{"compound": "silver containing dissolved yttrium at 400 kelvin", "method": "ML-r2SCAN meta-GGA", "grain-boundary segregation free energy ΔG_seg [eV]": -0.48}
{"compound": "Pd solute in hcp Co at 500 K", "method": "ML-r2SCAN meta-GGA", "grain-boundary segregation free energy ΔG_seg [eV]": -0.26}
{"compound": "copper containing dissolved tin at 700 kelvin", "method": "ML-r2SCAN meta-GGA", "grain-boundary segregation free energy ΔG_seg [eV]": -0.61}
{"compound": "P solute in hcp Co at 750 K", "method": "ML-r2SCAN meta-GGA", "grain-boundary segregation free energy ΔG_seg [eV]": -0.77}
{"compound": "copper containing dissolved yttrium at 550 kelvin", "method": "ML-r2SCAN meta-GGA", "grain-boundary segregation free energy ΔG_seg [eV]": -1.45}
{"compound": "ruthenium containing dissolved rhodium at 700 kelvin", "method": "ML-r2SCAN meta-GGA", "grain-boundary segregation free energy ΔG_seg [eV]": -0.18}
{"compound": "rhodium containing dissolved aluminum at 450 kelvin", "method": "ML-r2SCAN meta-GGA", "grain-boundary segregation free energy ΔG_seg [eV]": -0.19}
{"compound": "Sc in Cu at 550 K", "method": "ML-r2SCAN meta-GGA", "grain-boundary segregation free energy ΔG_seg [eV]": -0.83}